Estimated by a model fitted to DFT

Calculations on Pd(111) on B2O3(01−11) (trigonal boria structure) with surrogate r2SCAN+rVV10 (remark: this method failed a lab check: a work of adhesion's change between two substrates) yield a separation work of 0.48 J m⁻².
Calculations on orthorhombic MoP2(111) on top of cubic YZn(110) with surrogate r2SCAN+rVV10 yield an ideal work of separation (W_sep) of 2.94 J m⁻².
Calculations on rhombohedral AgInO2(01-12) on top of cubic CeO2(111) with surrogate r2SCAN+rVV10 yield an ideal work of separation (W_sep) of 1.1 J m⁻².
With surrogate r2SCAN+rVV10, we obtain for orthorhombic TiGe2(010) on top of rhombohedral Bi2Te2S(0001) (remark: this method failed a lab check: work of separation) an ideal work of separation (W_sep) of 0.45 J m⁻².
Calculations on cubic NbO(100) on top of tetragonal CaHI(001) with surrogate r2SCAN+rVV10 (remark: this method failed a lab check: work of separation) yield an ideal work of separation (W_sep) of 0.58 J m⁻².
Calculations on cubic Ir(100) on top of tetragonal Cu2ZnGeSe4(001) with surrogate r2SCAN+rVV10 (remark: this method failed a lab check: work of separation) yield an ideal work of separation (W_sep) of 2.15 J m⁻².
With surrogate r2SCAN+rVV10, we obtain for the Ga(010)/ZnO(11−20) interface (remark: this method failed a lab check: a work of adhesion's change between two substrates) a separation work of 1.38 J m⁻².
Calculations on the Ag(111)/Si-terminated Ti3SiC2(0001) interface with surrogate r2SCAN+rVV10 (remark: this method has passed no lab check, and failed one on pairs that react) yield a separation work of 2.19 J m⁻².
With surrogate r2SCAN+rVV10, we obtain for pyrite-type PdAs2(100) on top of cubic SrS(100) (remark: this method failed a lab check: work of separation) an ideal work of separation (W_sep) of 0.64 J m⁻².
With surrogate r2SCAN+rVV10, we obtain for Fm-3m Co2MnSi(110) on Fd-3m LaRu2(110) an ideal work of separation (W_sep) of 3.78 J m⁻².
With surrogate r2SCAN+rVV10, we obtain for CaCu5-type ThIr5(11-21) on top of rhombohedral CdCN2(01-12) (remark: this method failed a lab check: work of separation) an ideal work of separation (W_sep) of 1.61 J m⁻².
With surrogate r2SCAN+rVV10, we obtain for Pnma SrH2(011) on Imma SiB3(010) an ideal work of separation (W_sep) of 1.68 J m⁻².
Calculations on trigonal SiTe2(10-10) on top of cubic Ir(110) with surrogate r2SCAN+rVV10 yield an ideal work of separation (W_sep) of 3.56 J m⁻².
With surrogate r2SCAN+rVV10, we obtain for orthorhombic Nb3B4(101) on top of cubic Ge(111) (remark: this method failed a lab check: work of separation) an ideal work of separation (W_sep) of 2.92 J m⁻².
Calculations on tetragonal NbAs(103) on top of cubic Ar(100) with surrogate r2SCAN+rVV10 (remark: this method failed a lab check: work of separation) yield an ideal work of separation (W_sep) of 0.18 J m⁻².
With surrogate r2SCAN+rVV10, we obtain for trigonal SiTe2(0001) on top of orthorhombic PdGe(111) an ideal work of separation (W_sep) of 1.12 J m⁻².
Calculations on hexagonal CaAgAs(10-10) on top of cubic BaF2(111) with surrogate r2SCAN+rVV10 yield an ideal work of separation (W_sep) of 0.83 J m⁻².
Calculations on hexagonal Dy(0001) on top of monoclinic Pt6Si5(001) with surrogate r2SCAN+rVV10 yield an ideal work of separation (W_sep) of 4.28 J m⁻².
Calculations on hexagonal TaB2(10-11) on top of hexagonal Ti2GaC(0001) with surrogate r2SCAN+rVV10 yield an ideal work of separation (W_sep) of 4.67 J m⁻².
Calculations on B2 ErMg(110) on top of cubic MgPd(110) with surrogate r2SCAN+rVV10 yield an ideal work of separation (W_sep) of 2.4 J m⁻².
With surrogate r2SCAN+rVV10, we obtain for I4/mmm Gd2BiO2(001) on C2/m Pt3Si(11-1) an ideal work of separation (W_sep) of 3.12 J m⁻².
With surrogate r2SCAN+rVV10, we obtain for L12 ScRh3(111) on top of tetragonal CuAl2(211) an ideal work of separation (W_sep) of 4.14 J m⁻².
With surrogate r2SCAN+rVV10, we obtain for hexagonal TiSe(10-10) on top of cubic TaC(100) an ideal work of separation (W_sep) of 0.98 J m⁻².
With surrogate r2SCAN+rVV10, we obtain for Pm-3m BaSnO3(110) on Fdd2 Au2O3(110) an ideal work of separation (W_sep) of 2.26 J m⁻².